Provenance: each value below was estimated by a machine-learned model emulating the named method, and none was calculated or measured. Some random noise has been added.

In the surrogate r2SCAN description of the Pt(111)/fluorite-type CeO2(111) boundary decorated with N at 6.7 atoms per nm² (remark: not checked against measurements), the relaxed film-substrate work of separation is about 0.6 J/m2.
The surrogate r2SCAN+rVV10 impurity-modified work of separation for the Sn(100)-on-BaO(001) (rock salt structure) interface carrying Mn at 1.20 monolayer coverage (remark: this method failed a lab check: a work of adhesion's change between two substrates) is 1.6 J/m2.
In surrogate r2SCAN+rVV10, the relaxed work of separation (impurity left on the energetically preferred surface) associated with a layer of Ru(0001) on a substrate of rhombohedral perovskite-type LaAlO3(10-10) with S at an areal density of 14.3 nm^-2 sandwiched between them (remark: this method failed a lab check: a work of adhesion's change between two substrates) is 0.52 J/m².
The interfacial work of separation obtained with surrogate r2SCAN+rVV10 for the Ag(111)-on-W-ended WC(0001) (tungsten carbide structure) interface carrying C at 5.9 atoms per nm² (remark: this method has passed no lab check, and failed one on pairs that react) is 2.5 J/m².
For a system consisting of W(110) in contact with Si-ended FeSi-type CoSi(111) across an interface containing an amount of O equivalent to 1/3 ML (remark: not checked against measurements), the surrogate r2SCAN work of separation is 2.4 J/m2.
As for Ag(001) on cubic perovskite-type SrMoO3(110) with 0.81 ML of Cr trapped beneath the film (remark: this method has passed no lab check, and failed one on pairs that react), the work of separation after relaxation with surrogate r2SCAN+rVV10 comes out at 2.4 J/m2.
The entry for Cr(110) on Pb-ended tetragonal perovskite-type PbTiO3(100) with 8.2 atoms of F per square nanometre trapped beneath the film (remark: not checked against measurements) records the surrogate r2SCAN relaxed separation work as about 0.7 J/m2.
Within the surrogate r2SCAN approximation, the relaxed work of separation (cost per unit area of detaching the film, with the impurity on the more favourable face) for Cu(111) on Ru-ended caesium chloride-type RuSi(111) with a sheet density of 5.9e14 Cl atoms per cm² where the two meet (remark: not checked against measurements) takes the value 0.4 J/m².
When rhombohedral trifluoride-type AlF3(11-20) coated with Ta(110), with F at 0.89 monolayer coverage at the boundary (remark: not checked against measurements) is treated with surrogate r2SCAN, the film-substrate work of separation (including relaxation, with the impurity remaining on the surface where it is more stable) is 0.3 J/m2.
Here the interfacial work of separation for Pd(001) bonded to Y2SiO5(-111) (X2 oxyorthosilicate structure) with 10.6 S atoms per square nanometre in between (remark: not checked against measurements) is given by surrogate r2SCAN as 0.3 J/m2.
With surrogate r2SCAN+rVV10, the relaxed separation energy per unit area for the Pd(111)/polar orthorhombic hafnia-type HfO2(210) stack with B impurities at 9.6e14 cm⁻² between the layers (remark: this method failed a lab check: a work of adhesion's change between two substrates) is 1.9 J/m².
Our surrogate r2SCAN+rVV10 estimate of the relaxed adhesion energy (work per area to split the interface, minimized over which surface keeps the impurity) for Pd(001) deposited over Al at 0.85 monolayer coverage on rutile-type RuO2(110) (remark: this method has passed no lab check, and failed one on pairs that react) is about 3.9 J/m².
Question: For the interface between Sb(0001) and FeSi-type CoSi(001) containing N at an areal density of 8.4 nm^-2 (remark: not checked against measurements), what is the film-substrate work of separation (including relaxation, with the impurity remaining on the surface where it is more stable) in surrogate r2SCAN? Answer: 0.1 J/m2.
In this work, the work of separation (relaxed separated slabs minus the joined interface, per unit area, with the impurity on its preferred side) for Al-ended 211 MAX-type V2AlC(0001) coated with Co(0001), with 4.0 atoms of N per square nanometre at the boundary (remark: this method has passed no lab check, and failed one on pairs that react) at the surrogate r2SCAN+rVV10 level is 3.5 J/m2.
Surrogate r2SCAN puts the relaxed work of separation (cost per unit area of detaching the film, with the impurity on the more favourable face) for a layer of Bi(0001) on a substrate of corundum-type Al2O3(0001) with 11.7 atoms of Cl per square nanometre sandwiched between them (remark: not checked against measurements) at 0.83 J/m2.
